{"compound": "BiScO3–K0.5Na0.5TaO3 heterointerface grown on KTaO3(001)", "method": "an ML model of a dielectric-dependent hybrid with spin–orbit coupling", "remark": "this method failed a lab check", "VBM of BiScO3 relative to K0.5Na0.5TaO3 [eV]": 0.83}
{"compound": "β-(Al0.75Ga0.25)2O3–β-Ga2O3 heterointerface grown on β-Al1.25In0.25Ga0.5O3(001)", "method": "an ML model of a dielectric-dependent hybrid with spin–orbit coupling", "remark": "this method failed a lab check", "VBM of β-Al1.5Ga0.5O3 relative to β-Ga2O3 [eV]": -0.27}
{"compound": "Ba0.5Pb0.5SnO3–PbSnO3 heterointerface grown on KTa0.75Nb0.25O3(001)", "method": "an ML model of a dielectric-dependent hybrid with spin–orbit coupling", "remark": "this method failed a lab check", "VBM of Ba0.5Pb0.5SnO3 relative to PbSnO3 [eV]": -0.35}
{"compound": "Sr0.5Ca0.5TiO3–SrZrO3 heterointerface grown on BaTi0.25Ge0.75O3(001)", "method": "an ML model of a dielectric-dependent hybrid with spin–orbit coupling", "remark": "this method failed a lab check", "VBM of Sr0.5Ca0.5TiO3 relative to SrZrO3 [eV]": 0.73}
{"compound": "β-(In0.125Ga0.875)2O3–β-Al1.25In0.5Ga0.25O3 heterointerface grown on β-Ga2O3(001)", "method": "an ML model of a dielectric-dependent hybrid with spin–orbit coupling", "remark": "this method failed a lab check", "VBM of β-In0.25Ga1.75O3 relative to β-Al1.25In0.5Ga0.25O3 [eV]": 0.13}
{"compound": "Ba0.5Ca0.5HfO3/Sr0.5Ca0.5Sn0.25Ti0.75O3 on Ba0.5Sr0.5TiO3(001)", "method": "an ML model of a dielectric-dependent hybrid with spin–orbit coupling", "remark": "this method failed a lab check", "VBM of Ba0.5Ca0.5HfO3 relative to Sr0.5Ca0.5Sn0.25Ti0.75O3 [eV]": -0.36}
{"compound": "SrZr0.5Ti0.5O3/KTaO3 on PrScO3(001)", "method": "an ML model of a dielectric-dependent hybrid with spin–orbit coupling", "remark": "this method failed a lab check", "VBM of SrZr0.5Ti0.5O3 relative to KTaO3 [eV]": -0.11}
{"compound": "β-(Al0.25Ga0.75)2O3–β-Al1.25In0.5Ga0.25O3 heterointerface grown on β-Ga2O3(−201)", "method": "an ML model of a dielectric-dependent hybrid with spin–orbit coupling", "remark": "this method failed a lab check", "VBM of β-Al0.5Ga1.5O3 relative to β-Al1.25In0.5Ga0.25O3 [eV]": -0.13}